ML-r2SCAN+rVV10 with HSE06 band edges gives the Td-WTe2/ML WSi2N4 junction (remark: this method failed a lab check) an electron barrier height of 1.58 eV.

ML-r2SCAN+rVV10 gives amorphous Hf–La–Zr–O (16.1 at.% Hf, 9.8 at.% La, 9.1 at.% Zr and 65 at.% O) (remark: a learned potential made the glass) a density of 7.45 g/cc.